Values estimated by a neural network for possibly hypothetical materials

ML-r²SCAN predicts that Hf on N-terminated diamond(111) has an interface energy E_int of 0.8 J/m².
ML-r2SCAN+rVV10 with HSE06 band edges predicts that monolayer PtTe2 on Nb2CS2 (remark: this method failed a lab check) has a ΦBn of 1.0 eV.
ML-r2SCAN+rVV10 with HSE06 band edges predicts that Ag (111)/LiGaO2 (010) has a ΦBn of 1.9 eV.
ML-r2SCAN and r2SCAN+rVV10 predicts that RbNp2SbS8 in Cm has a clamped-ion dielectric permittivity ε(∞) of 7.2.
ML-r2SCAN+rVV10 gives a-ZrLaHfYOx (Zr:La:Hf:Y = 44:25:19:12) (remark: a learned potential made the glass) a Young modulus of 118 GPa.
ML-r2SCAN+rVV10 with HSE06 band edges predicts that Fm-3m CdF2(111) on Fm-3m BaF2(111) has a valence band offset (CdF2 relative to BaF2) of 0.3 eV.
ML-rev-vdW-DF2 gives Zn6InIrPt12 intermetallic in C2/m a predicted band gap Eg of 0.0 eV.
ML-r2SCAN+rVV10 gives Bi2O2Te (101) deposited on TeO2 (110) (remark: this method failed a lab check) a work of separation W_sep of 0.6 J/m².